ordered Zr₁.₅Ti₀.₅Pt (space group Cm, monoclinic) was studied in ML-DFT (r2SCAN), where its rms Fermi velocity equals 3.0 ×10⁵ m/s.
Within ML-r2SCAN+U shifted to the HSE06 gap, USrCr₂F₈ (space group I4̄, tetragonal) is found to have a refractive index at long wavelengths of 1.6.
Within ML-r2SCAN+rVV10, NpY₃Li₁₀Br₂₄ (space group C2/m, monoclinic) is found to have a net moment of 0.08 μB per atom.
BiBaAsSeO₆ (space group Pm, monoclinic) was studied in ML-DFT (r2SCAN), where its birefringence equals 0.13.